Neural-network predictions for materials that may not exist (not first-principles results).

When IrO2(101) (P4_2/mnm)/Mg2AsN3(100) (Cmc2_1) is calculated with ML-r²SCAN+rVV10, the potential step due to the interface dipole is 2.08 eV.
We ran ML-r²SCAN+rVV10 shifted to the HSE06 gap on MgBe7Te8 (P2_13) and found that its estimated onset–gap separation (E_onset − E_gap) is 0.754 eV.